A fitted model's guesses for real and hypothetical materials

* NiAu2 (space group Fm-3m): ML-r2SCAN bulk resistivity at room temperature 6.6 μΩ·cm
* Ti2InC (space group P63/mmc): ML-PBEsol + SOC bulk resistivity at room temperature 11.8 μΩ·cm
* V15Si4P2N3 (space group Pbam): ML-r2SCAN bulk resistivity at room temperature 106 μΩ·cm
* Ta2Co (space group I4/mcm): ML-PBEsol + SOC bulk resistivity at room temperature 55 μΩ·cm
* Pu3Hf3AlMo (space group Immm): ML-r2SCAN bulk resistivity at room temperature 121 μΩ·cm
* Mg3Ti2Al10GaFe4Ni12 (space group P4mm): ML-r2SCAN bulk resistivity at room temperature 24.8 μΩ·cm
* Ta3ZnIn2Pd21 (space group P4/mmm): ML-PBEsol bulk resistivity at room temperature 24.3 μΩ·cm
* SiRh3Be5 (space group I4mm): ML-PBEsol bulk resistivity at room temperature 13.9 μΩ·cm
* Y3Se2S (space group Immm): ML-PBEsol bulk resistivity at room temperature 31.1 μΩ·cm
* CuAuSb2 (space group Amm2): ML-r2SCAN bulk resistivity at room temperature 19.1 μΩ·cm
* La2FeGa4Ge2 (space group I4/mmm): ML-r2SCAN bulk resistivity at room temperature 76 μΩ·cm
* TiRh2 (space group Fd-3m): ML-r2SCAN bulk resistivity at room temperature 40.0 μΩ·cm